compound; symmetry; functional; E_coh per atom [eV/atom]
Ag6Ge3Zr2; #166; ML-r2SCAN; 3.79
Zn3Mg2Si; #156; ML-r2SCAN; 2.15
SrAg2GeSe4; Pmn21; ML-r2SCAN+rVV10; 3.62
RhBiCdO4; #121; ML-r2SCAN; 3.95